Surrogate-model predictions for possibly hypothetical materials (not simulated directly):

ML-DFT (r2SCAN) run on orthorhombic ordered Sr1.5Ca1.5Ir2 (Imm2, #44) finished: shear modulus = 24.3 GPa
ML-r2SCAN+rVV10 run on monoclinic Hf5N2 (C2/c, #15) finished: predicted band gap = 0.00 eV